Q: What does ML-r2SCAN+rVV10 with HSE06 band edges give for the HfSe₂(0001)/Ge(100) interface?
A: The Ev(HfSe₂) - Ev(Ge) is -0.77 eV.

Task: estimate the ML-r2SCAN result for Sb₄GaTe in Pmna, orthorhombic.
Answer: unscreened plasma frequency ωp from the r²SCAN functional 3.74 eV

Task: estimate the ML-r2SCAN+rVV10 result for the HfTe₂/monolayer BiOI contact.
Answer: unrelaxed interfacial cleavage energy 0.21 J m-2

Task: estimate the ML-HSE06 result for LaCoO(VO₄) in P1̄, triclinic.
Answer: high-frequency dielectric constant 4.15